ML-r²SCAN with HSE06 band edges gives Nb on Sc's site in BaSc2Ge3O10 (space group P21/m) (remark: further charges may be stable) a transition level above valence band (+1/0) of 4.21 eV.

ML-r²SCAN with HSE06 band edges gives a native Cd interstitial in Cd3Li2O14P2 (space group P-1) (remark: further charges may be stable) a transition level above valence band (+1/0) of 2.52 eV.

ML-r2SCAN gives the (001) facet of HgPb3Y2 (space group Amm2) a surface energy of 0.64 J/m².

ML-r2SCAN predicts that the (110) facet of OsRhZr2 (space group Fm-3m) has a work function of 4.08 eV.